Machine-learning estimates, not calculations

1. silicon, Be_Si-Co_i pair: ML-estimated HSE06 binding energy associated with Be_Si(-2) + Co_i(+1) → Be_Si–Co_i(-1) 1.15 eV
2. GeO2 (space group P3121), Se migration by the interstitial mechanism, α-quartz, charge 0: ML-estimated HSE06 migration barrier 0.97 eV
3. o-HfO2 (space group Pca21), Lu_Hf substitutional defect paired with B at a site normally held by Hf at nearest-neighbour distance: surrogate HSE06 binding energy of the complex formed via B_Hf(-3) + Lu_Hf(-1) → B_Hf–Lu_Hf(-4) -0.19 eV
4. zinc-blende GaP, complex of C at a site normally held by Ga and the Na interstitial at nearest-neighbour separation: estimated HSE06 (remark: shallow levels aren't counted) ε(+2/0) above the valence band maximum 1.07 eV
5. alpha-Al2O3, Sc_Al substitution next to a cobalt interstitial: estimated HSE06 energy released by the reaction Sc_Al(0) + Co_i(+1) → Sc_Al–Co_i(+1) 0.31 eV
6. monoclinic ZrO2 (space group P21/c), nearest-neighbour configuration of Ca occupying one Zr site and a single Zr vacancy: estimated HSE06 binding energy (positive if they attract) (Ca_Zr(0) + v_Zr(0) → Ca_Zr–v_Zr(0)) 1.23 eV
7. TiO2 (space group P42/mnm), vanadium migration by the interstitial mechanism, rutile, charge +3: ML-estimated DFT (r2SCAN) migration barrier 1 eV
8. hexagonal BN, As_N-Y_B pair: surrogate HSE06 (remark: shallow levels aren't counted) -1/-2 level relative to the VBM 5.39 eV
9. cubic Y2O3, interstitial Cl paired with Ca on the Y sublattice at nearest-neighbour distance: ML-estimated HSE06 (remark: shallow levels aren't counted) transition level above valence band (+1/0) 0.78 eV
10. bulk 2H-WS2, empty S lattice site immediately neighbouring the La-on-W substitution: ML-predicted HSE06 energy lowering upon pairing, La_W(-2) + v_S(0) → La_W–v_S(-2) 0.9 eV
11. cubic CaF2, C substituting for Ca adjacent to Nb on the Ca sublattice: surrogate HSE06 binding energy (positive if they attract) (between neutral defects) 2.27 eV
12. bixbyite Sc2O3, Hf on interstitial sites, q = +4: surrogate r2SCAN migration energy 2.26 eV